Estimates for ideal, clean interfaces

Task: estimate the ML-estimated r2SCAN+rVV10 result for an YPd3(110)/BaSnO3(110) junction (remark: this method failed a lab check: work of separation).
Answer: work per unit area to separate the interface into two free surfaces 2.28 J/m2

Task: estimate the ML-estimated r2SCAN+rVV10 result for a Hf3Ge2(111)/Nd2O2Se(01-11) junction (remark: this method failed a lab check: work of separation).
Answer: work per unit area to separate the interface into two free surfaces 1.63 J/m2

Task: estimate the ML-estimated r2SCAN+rVV10 result for the interface between CuPd(110) and Ta2O5(111) (remark: this method failed a lab check: a work of adhesion's change between two substrates).
Answer: reversible work per unit area to separate the interface into two free surfaces 1.09 J/m2

Q: What does ML-estimated r2SCAN+rVV10 give for a UO3(100)/MgS(100) junction?
A: The work per unit area to separate the interface into two free surfaces is 0.55 J/m2.

Task: estimate the ML-estimated r2SCAN+rVV10 result for a PtGe2(010)/Mn2Au(110) junction.
Answer: work per unit area to separate the interface into two free surfaces 2.21 J/m2

Task: estimate the ML-estimated r2SCAN+rVV10 result for a hexagonal Co(10-10)/KH(100) junction (remark: this method failed a lab check: work of separation).
Answer: work per unit area to separate the interface into two free surfaces 1.45 J/m2

Task: estimate the ML-estimated r2SCAN+rVV10 result for a trigonal La2O3(0001)/hexagonal BN(0001) junction.
Answer: work per unit area to separate the interface into two free surfaces 0.34 J/m2

Q: What does ML-estimated r2SCAN+rVV10 give for K(110) on Ta2C(01−12) (anti-CdI2 structure) (remark: this method has passed no lab check, and failed one on pairs that react)?
A: The reversible work per unit area to separate the interface into two free surfaces is 1.05 J/m2.